Approximate values: calculated results with some random noise added.

Our approximate HSE estimate of the migration barrier height along [0 0 1] for diffusion of interstitial Mg in α-quartz GeO2 (P3121, #152, q = +2) is 0.70 eV.
Note that the approximate r²SCAN migration barrier in all three dimensions for diffusion of interstitial Ta in zinc blende ZnSe (F-43m, #216, q = +2, unpaired electrons: 3) (remark: If the spin changes on the way, to 1 unpaired electrons, the barrier in r2SCAN could be as low as 1.30 eV) is 1.4 eV.
Next is diffusion of interstitial In in polar orthorhombic HfO2 (Pca21, #29, q = +3) (remark: r2SCAN's barrier changed by +0.53 eV from the smaller supercell to the larger, so it may not be converged in the cell's size), where approximate HSE puts the migration barrier height along [0 0 1] at 2.09 eV.
If you need the migration barrier in all three dimensions for diffusion of In-site Y via In vacancies in zinc blende InP (F-43m, #216, q = -3), approximate HSE gives 1.77 eV.
For diffusion of interstitial Pt in ordered zinc blende Si0.5Ge0.5 (F-43m, #216, q = 0), we find the approximate HSE migration barrier in all three dimensions to be about 0.87 eV.
